Within ML-r2SCAN, Ca3RhBi3 (space group Pnma) is found to have a plasma frequency of 2.30 eV.